Machine-learning estimates, not calculations

1. film of Sb(0001) [R3̄m] on YZn(111) [Pm3̄m]: ML-predicted r2SCAN+rVV10 ideal work of separation 2.12 J/m²
2. I4/mmm Tb2O2Te(103) on F-43m ZnSe(110): ML-predicted r2SCAN+rVV10 ideal work of separation 0.63 J/m²
3. film of Cu₂HgSiS₄(010) [Pmn2₁] on Ag₃PS₄(010) [Pmn2₁]: ML-predicted r2SCAN+rVV10 ideal work of separation 0.67 J/m²
4. Fd-3m ZnRh2O4(100) on P4/nmm PbBrF(001): ML-predicted r2SCAN+rVV10 ideal work of separation 0.97 J/m²
5. film of Cu₂HgSiS₄(110) [Pmn2₁] on LuVO₄(110) [I4₁/amd]: ML-predicted r2SCAN+rVV10 ideal work of separation 0.47 J/m²
6. Cmcm CrB(111) on Immm Sr2PdO3(101): ML-predicted r2SCAN+rVV10 (remark: this method failed a lab check: work of separation) ideal work of separation 0.98 J/m²
7. film of CuGaSe₂(110) [I4̄2d] on SrCN₂(011̄2) [R3̄m]: ML-predicted r2SCAN+rVV10 ideal work of separation 0.91 J/m²
8. Cmcm YSi(111) on F-43m InSb(110): ML-predicted r2SCAN+rVV10 (remark: this method failed a lab check: work of separation) ideal work of separation 1.09 J/m²
9. I4/mmm Pt2Si(100) on Ibam Ti6Ge5(011): ML-predicted r2SCAN+rVV10 ideal work of separation 3.45 J/m²
10. film of CaMg₂Bi₂(0001) [P3̄m1] on CuI(110) [F4̄3m]: ML-predicted r2SCAN+rVV10 ideal work of separation 0.48 J/m²
11. film of PdGa(100) [P2₁3] on Ta₂Si(101) [I4/mcm]: ML-predicted r2SCAN+rVV10 ideal work of separation 3.15 J/m²
12. film of ScSi(010) [Cmcm] on CoPt(101) [P4/mmm]: ML-predicted r2SCAN+rVV10 ideal work of separation 3.04 J/m²